Estimates for ideal, clean interfaces

{"formula": "X1-La2SiO5(100)/CaFe2O4-type SrIn2O4(001) interface", "xc": "ML-estimated r²SCAN+rVV10", "separation work [J m⁻²]": 1.18}
{"formula": "tetragonal ZnGeP2(110)/β-Ba2TiO4(10-1) interface", "xc": "ML-estimated r²SCAN+rVV10", "separation work [J m⁻²]": 1.09}
{"formula": "TaN(10-11) [P-62m]/cubic SrTe(100) interface", "xc": "ML-estimated r²SCAN+rVV10", "remark": "this method failed a lab check: work of separation", "separation work [J m⁻²]": 1.13}
{"formula": "hexagonal AlB2(10-12)/orthorhombic Ir3Si4(100) interface", "xc": "ML-estimated r²SCAN+rVV10", "separation work [J m⁻²]": 2.3}